crystal  symmetry  system  theory  remark  result
Th2(BO4)(PO4)  P21/c  S on P's site  ML-PBE0  further charges may be stable  (1+/0) defect level above the top of the valence band 4.69 eV
a-W$_{0.77}$B$_{0.16}$Al$_{0.07}$O$_{2.655}$  -  -  ML-r2SCAN with HSE06's shift  a learned potential made the glass; this method failed a lab check  predicted optical band gap (Tauc) 4.07 eV